Surrogate-model predictions

The Ge_Ce-Se_O pair in fluorite CeO2 was studied in estimated HSE06, where its charge-conserving binding energy for Ge_Ce(0) + Se_O(+4) → Ge_Ce–Se_O(+4) equals 1.91 eV.